Machine-learning estimates, not calculations

hexagonal Nb2GaC (0001) grown on trigonal CaMg2As2 (0001) by ML-estimated r²SCAN+rVV10 (remark: this method failed a lab check: work of separation) -> ideal work of separation 1.8 J/m²